Machine-learning estimates for known or invented materials:

crystal	method	remark	result
interface of SrHfO3 with LaAl0.25Lu0.75O3 on a (001) SrTiO3 substrate	an ML model of a dielectric-dependent hybrid + spin-orbit coupling	this method failed a lab check	ΔEc (LaAl0.25Lu0.75O3 relative to SrHfO3) 0.97 eV
PbHfO3/Sr0.5Pb0.5TiO3 on La0.5Y0.5ScO3(001)	an ML model of a dielectric-dependent hybrid + spin-orbit coupling	this method failed a lab check	ΔEc (Sr0.5Pb0.5TiO3 relative to PbHfO3) -0.55 eV
interface of β-Ga2O3 with β-(Al0.625Ga0.375)2O3 on a (010) β-Al0.5In0.25Ga1.25O3 substrate	an ML model of a dielectric-dependent hybrid + spin-orbit coupling	this method failed a lab check	ΔEc (β-Al1.25Ga0.75O3 relative to β-Ga2O3) 1.26 eV
β-Al0.75In0.25GaO3/β-Al0.5In0.25Ga1.25O3 on β-Al1.5In0.25Ga0.25O3(010)	an ML model of a dielectric-dependent hybrid + spin-orbit coupling	this method failed a lab check	ΔEc (β-Al0.5In0.25Ga1.25O3 relative to β-Al0.75In0.25GaO3) -0.30 eV
interface of SrSn0.25Ti0.75O3 with SrSnO3 on a (001) SrGeO3 substrate	an ML model of a dielectric-dependent hybrid + spin-orbit coupling	this method failed a lab check	ΔEc (SrSnO3 relative to SrSn0.25Ti0.75O3) 0.33 eV
interface of K0.5Ag0.5NbO3 with NaSbO3 on a (001) SrTiO3 substrate	an ML model of a dielectric-dependent hybrid + spin-orbit coupling	this method failed a lab check	ΔEc (NaSbO3 relative to K0.5Ag0.5NbO3) -0.48 eV
interface of SrGeO3 with YScS3 on a (001) PbSnO3 substrate	an ML model of a dielectric-dependent hybrid + spin-orbit coupling	this method failed a lab check	ΔEc (YScS3 relative to SrGeO3) 2.47 eV
interface of La0.5Bi0.5Al0.25Sc0.75O3 with SrHf0.5Sn0.5O3 on a (001) LSAT substrate	an ML model of a dielectric-dependent hybrid + spin-orbit coupling	this method failed a lab check	ΔEc (SrHf0.5Sn0.5O3 relative to La0.5Bi0.5Al0.25Sc0.75O3) 1.83 eV
interface of SrZrO3 with KNbO3 on a (001) SrSnO3 substrate	an ML model of a dielectric-dependent hybrid + spin-orbit coupling	this method failed a lab check	ΔEc (KNbO3 relative to SrZrO3) -2.50 eV
interface of SrZr0.5Ti0.5O3 with KNb0.25Sb0.75O3 on a (001) BiInO3 substrate	an ML model of a dielectric-dependent hybrid + spin-orbit coupling	this method failed a lab check	ΔEc (KNb0.25Sb0.75O3 relative to SrZr0.5Ti0.5O3) -2.21 eV
β-Bi2O3/β-Al0.75In0.25GaO3 on β-Ga2O3(010)	an ML model of a dielectric-dependent hybrid + spin-orbit coupling	this method failed a lab check	ΔEc (β-Al0.75In0.25GaO3 relative to β-Bi2O3) 1.57 eV
interface of β-(Al0.625Ga0.375)2O3 with β-(Al0.375Ga0.625)2O3 on a (−201) β-Ga2O3 substrate	an ML model of a dielectric-dependent hybrid + spin-orbit coupling	this method failed a lab check	ΔEc (β-Al0.75Ga1.25O3 relative to β-Al1.25Ga0.75O3) -0.45 eV
interface of NaSbO3 with KTaO3 on a (001) K0.5Na0.5TaO3 substrate	an ML model of a dielectric-dependent hybrid + spin-orbit coupling	this method failed a lab check	ΔEc (KTaO3 relative to NaSbO3) 1.22 eV
KNbO3/SrHfO3 on PrScO3(001)	an ML model of a dielectric-dependent hybrid + spin-orbit coupling	this method failed a lab check	ΔEc (SrHfO3 relative to KNbO3) 3.02 eV
β-Al0.75In0.5Ga0.75O3/β-Al1.5Ga0.5O3 on β-Al0.75In0.25GaO3(010)	an ML model of a dielectric-dependent hybrid + spin-orbit coupling	this method failed a lab check	ΔEc (β-Al1.5Ga0.5O3 relative to β-Al0.75In0.5Ga0.75O3) 1.53 eV
interface of β-Al0.5In0.25Ga1.25O3 with β-(Al0.25Ga0.75)2O3 on a (010) β-Al0.25In0.25Ga1.5O3 substrate	an ML model of a dielectric-dependent hybrid + spin-orbit coupling	this method failed a lab check	ΔEc (β-Al0.5Ga1.5O3 relative to β-Al0.5In0.25Ga1.25O3) 0.22 eV
interface of β-Al0.5In0.5GaO3 with β-(Al0.75Ga0.25)2O3 on a (−201) β-Al0.25Ga1.75O3 substrate	an ML model of a dielectric-dependent hybrid + spin-orbit coupling	this method failed a lab check	ΔEc (β-Al1.5Ga0.5O3 relative to β-Al0.5In0.5GaO3) 1.17 eV
YGa0.75Sc0.25O3/LaAl0.75Ga0.25O3 on YGa0.75Sc0.25O3(001)	an ML model of a dielectric-dependent hybrid + spin-orbit coupling	this method failed a lab check	ΔEc (LaAl0.75Ga0.25O3 relative to YGa0.75Sc0.25O3) -0.69 eV
interface of NaTa0.5Sb0.5O3 with KNbO3 on a (001) K0.5Ag0.5TaO3 substrate	an ML model of a dielectric-dependent hybrid + spin-orbit coupling	this method failed a lab check	ΔEc (KNbO3 relative to NaTa0.5Sb0.5O3) -1.55 eV
PbSnO3/LaSc0.25Y0.75O3 on YScO3(001)	an ML model of a dielectric-dependent hybrid + spin-orbit coupling	this method failed a lab check	ΔEc (LaSc0.25Y0.75O3 relative to PbSnO3) 3.14 eV
NaSbO3/NaTaO3 on NaNbO3(001)	an ML model of a dielectric-dependent hybrid + spin-orbit coupling	this method failed a lab check	ΔEc (NaTaO3 relative to NaSbO3) 1.42 eV
β-Al0.75Ga1.25O3/β-In0.25Ga1.75O3 on β-Al0.5Ga1.5O3(001)	an ML model of a dielectric-dependent hybrid + spin-orbit coupling	this method failed a lab check	ΔEc (β-In0.25Ga1.75O3 relative to β-Al0.75Ga1.25O3) -0.86 eV
BaZrO3/K0.5Na0.5TaO3 on NaTaO3(001)	an ML model of a dielectric-dependent hybrid + spin-orbit coupling	this method failed a lab check	ΔEc (K0.5Na0.5TaO3 relative to BaZrO3) -1.18 eV
β-Al0.25In0.25Ga1.5O3/β-Sc0.75In0.5Ga0.75O3 on β-Ga2O3(−201)	an ML model of a dielectric-dependent hybrid + spin-orbit coupling	this method failed a lab check	ΔEc (β-Sc0.75In0.5Ga0.75O3 relative to β-Al0.25In0.25Ga1.5O3) 0.25 eV